Estimates for ideal, clean interfaces

According to estimated r²SCAN+rVV10, orthorhombic SrSnO3(010) on an orthorhombic PdSe2(001) substrate has a work of interfacial separation of 0.7 J m⁻².
According to estimated r²SCAN+rVV10, tetragonal CaMoO4(001) on a cubic SrO(100) substrate has a work of interfacial separation of 0.7 J m⁻².